## SrN$_{2}$O$_{6}$(100)/PbSb$_{2}$O$_{6}$(10$\bar{1}$2)
ML-r2SCAN+rVV10 results
interfacial dipole energy: 0.2 eV

## monoclinic Cs$_{2}$RbYBr$_{6}$ (P2$_{1}$/c, No. 14)
ML-r2SCAN+rVV10 results
mean atomic volume: 40 Å³ per atom

## orthorhombic AgLuSe$_{2}$ (P2$_{1}$2$_{1}$2$_{1}$, No. 19)
ML-r2SCAN results
Debye temperature from the mean lattice vibrational frequency: 210 K

## orthorhombic Ni$_{2}$Pd$_{6}$B (Pmmm, No. 47)
ML-r2SCAN results
v$_{F}$,rms: 3.4 ×10⁵ m/s

## triclinic C$_{12}$H$_{15}$ClN$_{2}$O$_{2}$S (P$\bar{1}$, No. 2)
ML-r2SCAN+rVV10 shifted to the HSE06 gap results
refractive index at 589 nm: 1.8

## MgFeRh4Sn2 (R3m)
ML-r2SCAN results
interband contribution to ε$_{2}$ at 1.5 eV: 23

## orthorhombic Ni$_{3}$Nb$_{2}$O$_{7}$ (Cmc2$_{1}$, No. 36)
ML-r2SCAN results
plasmonic quality factor −ε$_{1}$/ε$_{2}$ at 633 nm: 0.0

## Fm-3m BaF2(111) on P-1 In4Sn3O12(100), fit 2
ML-r2SCAN+rVV10 results
interfacial dipole energy: -1.0 eV